Estimated by a model fitted to DFT

Fm-3m ThGe(100) on Fm-3m Au(111)
functional: ML-estimated r²SCAN+rVV10
interface separation energy: 2.3 J/m2

cubic indium antimonide (100) covered by full-Heusler Co$_{2}$FeGa (100)
functional: ML-estimated r²SCAN+rVV10
remark: this method failed a lab check: work of separation
interface separation energy: 2.3 J/m2

cubic iron rhodium (100) covered by face-centered cubic aluminum (100)
functional: ML-estimated r²SCAN+rVV10
interface separation energy: 3.7 J/m2

B1 lithium hydride (100) covered by CsCl-type TiTc (100)
functional: ML-estimated r²SCAN+rVV10
remark: this method failed a lab check: work of separation
interface separation energy: 1.4 J/m2

Fm-3m Co(111) on I4/mcm Ta2Si(112)
functional: ML-estimated r²SCAN+rVV10
interface separation energy: 4.6 J/m2

Cmc21 WP2(111) on Fm-3m BaF2(111)
functional: ML-estimated r²SCAN+rVV10
remark: this method failed a lab check: work of separation
interface separation energy: 0.8 J/m2

rutile-type iridium oxide (101) covered by hexagonal vanadium aluminum carbide (10$\bar{1}$0)
functional: ML-estimated r²SCAN+rVV10
interface separation energy: 3.3 J/m2

Cmcm HfGe2(010) on Pm-3m ZrRh3(100)
functional: ML-estimated r²SCAN+rVV10
interface separation energy: 4.3 J/m2

Pm-3m CoAl(110) on I4/mmm La2BiO2(101)
functional: ML-estimated r²SCAN+rVV10
interface separation energy: 1.8 J/m2

cubic Mo$_{3}$Ge (100) covered by rhombohedral Pt$_{2}$Te$_{3}$ (0001)
functional: ML-estimated r²SCAN+rVV10
interface separation energy: 2.2 J/m2

Pm-3m LaZn(100) on P-3m1 SiTe2(01-11)
functional: ML-estimated r²SCAN+rVV10
interface separation energy: 2.5 J/m2

Im-3m Na(110) on P6/mmm La10Si8O3(10-10)
functional: ML-estimated r²SCAN+rVV10
interface separation energy: 0.9 J/m2

cuprite cuprous oxide (110) covered by orthorhombic vanadium monoboride (010)
functional: ML-estimated r²SCAN+rVV10
remark: this method failed a lab check: work of separation
interface separation energy: 3.8 J/m2

trigonal Hf$_{2}$N$_{2}$S (0001) covered by monoclinic Pt$_{3}$Si (110)
functional: ML-estimated r²SCAN+rVV10
remark: this method failed a lab check: work of separation
interface separation energy: 1.9 J/m2

hexagonal tungsten carbide (10$\bar{1}$0) covered by γ-Ni (110)
functional: ML-estimated r²SCAN+rVV10
interface separation energy: 4.4 J/m2

P-3m1 SrMg2N2(0001) on R-3 BiI3(0001)
functional: ML-estimated r²SCAN+rVV10
interface separation energy: 0.3 J/m2

P4/mbm Nb3B2(110) on F-43m BP(110)
functional: ML-estimated r²SCAN+rVV10
remark: this method failed a lab check: work of separation
interface separation energy: 4.2 J/m2

CaF2-type nickel disilicide (111) covered by L12 trinickel silicide (111)
functional: ML-estimated r²SCAN+rVV10
interface separation energy: 3.3 J/m2

monoclinic Ni$_{5}$Ge$_{3}$ (100) covered by β-Co (111)
functional: ML-estimated r²SCAN+rVV10
interface separation energy: 3.5 J/m2

hexagonal cadmium sulfide (0001)B covered by hexagonal beryllium (0001)
functional: ML-estimated r²SCAN+rVV10
remark: this method failed a lab check: work of separation
interface separation energy: 1.2 J/m2

tetragonal bismuth oxyselenide (112) covered by hexagonal technetium (10$\bar{1}$1)
functional: ML-estimated r²SCAN+rVV10
remark: this method failed a lab check: work of separation
interface separation energy: 2.5 J/m2

C54 RuAl$_{2}$ (001) covered by B2 PrHg (111)
functional: ML-estimated r²SCAN+rVV10
remark: this method failed a lab check: work of separation
interface separation energy: 2.3 J/m2

R-3m PtCoO2(01-12) on Im-3m Na(110)
functional: ML-estimated r²SCAN+rVV10
interface separation energy: 1.6 J/m2

orthorhombic cesium lead bromide (010) covered by orthorhombic dinickel silicide (100)
functional: ML-estimated r²SCAN+rVV10
remark: this method failed a lab check: work of separation
interface separation energy: 1.1 J/m2